B₁₄H₁₄CoN₁₀ in P1̄, #2 by ML-r2SCAN+rVV10 shifted to the HSE06 gap => absorption coefficient at 589 nm from direct transitions 0.0 per μm
Li2Fe(TeSi4)2 in P-1 by ML-r2SCAN+U shifted to the HSE06 gap => absorption coefficient at 589 nm from direct transitions 15.1 per μm
Ba₂Pt(PO₄)₂ in P1̄, #2 by ML-r2SCAN+U shifted to the HSE06 gap => absorption coefficient at 589 nm from direct transitions 0.0 per μm
Sr₆As₂PI₃ in C2/m, #12 by ML-r2SCAN+rVV10 shifted to the HSE06 gap => absorption coefficient at 589 nm from direct transitions 0.1 per μm
RbFe₃Ni₂Cl₁₄ in I4/mmm, #139 by ML-r2SCAN+U+rVV10 shifted to the HSE06 gap => absorption coefficient at 589 nm from direct transitions 0.0 per μm
KGdMgCl6 in P-31c by ML-r2SCAN+rVV10 shifted to the HSE06 gap => absorption coefficient at 589 nm from direct transitions 0.0 per μm
Na₂MgGeSe₄ in I4̄2m, #121 by ML-r2SCAN shifted to the HSE06 gap => absorption coefficient at 589 nm from direct transitions 0.0 per μm
NiBiO2F in P21/m by ML-r2SCAN shifted to the HSE06 gap => absorption coefficient at 589 nm from direct transitions 0.0 per μm
Sr₅Al₅Bi₃As₂S₂₀ in P3̄, #147 by ML-r2SCAN+rVV10 shifted to the HSE06 gap => absorption coefficient at 589 nm from direct transitions 0.0 per μm
NaBaSbS₄ in P2₁/c, #14 by ML-r2SCAN+rVV10 shifted to the HSE06 gap => absorption coefficient at 589 nm from direct transitions 0.0 per μm
YIrV₂O₈ in I4̄, #82 by ML-r2SCAN shifted to the HSE06 gap => absorption coefficient at 589 nm from direct transitions 1.0 per μm
BaCuAsS₄ in I4̄, #82 by ML-r2SCAN shifted to the HSE06 gap => absorption coefficient at 589 nm from direct transitions 0.5 per μm